Learned estimates of DFT results for real and hypothetical materials (not calculations):

LiAgZrSeS2 (#1) by ML-r2SCAN+rVV10 → formation enthalpy -1.26 eV/atom
AlGaAg2Sn2 (F-43m) by ML-DFT (r2SCAN) → formation enthalpy 0.09 eV/atom
Cs4AsO3 (P-3m1) by ML-r2SCAN+rVV10 → formation enthalpy -1.47 eV/atom
Li2ScGa (#225) by ML-DFT (r2SCAN) → formation enthalpy -0.32 eV/atom
RaMn3Hf4O12 (#204) by ML-DFT (r2SCAN) → formation enthalpy -3.15 eV/atom
Ca10In10Ga8Ni5Sn12 (#156) by ML-DFT (r2SCAN) → formation enthalpy -0.46 eV/atom
RuTa3Se8 (#44) by ML-r2SCAN+rVV10 → formation enthalpy -0.79 eV/atom
Ba4Pt2AuZn (P-6m2) by ML-r2SCAN+rVV10 → formation enthalpy -0.64 eV/atom
La2Fe2Co16C (#164) by ML-DFT (r2SCAN) → formation enthalpy 0.01 eV/atom
Ta2Nb7 (#12) by ML-DFT (r2SCAN) → formation enthalpy 0.01 eV/atom
K3MgCuNiF9 (#6) by ML-r2SCAN+U → formation enthalpy -2.89 eV/atom
LiSr4Cd4 (P-3m1) by ML-DFT (r2SCAN) → formation enthalpy -0.25 eV/atom
TaAl2Cu4W (Cmmm) by ML-DFT (r2SCAN) → formation enthalpy -0.07 eV/atom
CuW3Ir3O18 (#143) by ML-DFT (r2SCAN) → formation enthalpy -1.45 eV/atom
Ba3Cr2MoO9 (P63/mmc) by ML-r2SCAN+U → formation enthalpy -2.76 eV/atom
Zr7Co2Se2 (#44) by ML-DFT (r2SCAN) → formation enthalpy -0.66 eV/atom
Zr3Ni3Bi4 (#220) by ML-DFT (r2SCAN) → formation enthalpy -0.38 eV/atom
Hf2ZnCdSb2As6 (#2) by ML-r2SCAN+rVV10 → formation enthalpy -0.44 eV/atom
Mg3Al2Cd2Te5S3 (#2) by ML-r2SCANh → formation enthalpy -1.00 eV/atom
NaBe4Tl6AgI16 (#11) by ML-r2SCAN+rVV10 → formation enthalpy -0.70 eV/atom
Sr5Ga2F16 (#68) by ML-DFT (r2SCAN) → formation enthalpy -3.74 eV/atom
Y2AuSn3 (Fmmm) by ML-DFT (r2SCAN) → formation enthalpy -0.60 eV/atom
AgMg8Zn6TiTe16 (#2) by ML-DFT (r2SCAN) → formation enthalpy -0.76 eV/atom
SrSbMn2O6 (Pmc21) by ML-r2SCAN+U → formation enthalpy -2.20 eV/atom
Zr30In4BeCBi18 (#26) by ML-DFT (r2SCAN) → formation enthalpy -0.47 eV/atom
RbLiMoCl6 (#5) by ML-r2SCAN+U+rVV10 → formation enthalpy -1.58 eV/atom
In17GaB6O36 (P1) by ML-DFT (r2SCAN) → formation enthalpy -2.01 eV/atom
Na8PbO6 (#148) by ML-DFT (r2SCAN) → formation enthalpy -1.40 eV/atom
MgTiNiPt (#100) by ML-DFT (r2SCAN) → formation enthalpy -0.61 eV/atom
ErAlGeO5 (#55) by ML-hybrid DFT (HSE06) → formation enthalpy -2.88 eV/atom
Rh3NiSi8 (Pm-3m) by ML-revTPSS → formation enthalpy -0.55 eV/atom
Ag5ZnAl2 (#55) by ML-DFT (r2SCAN) → formation enthalpy -0.02 eV/atom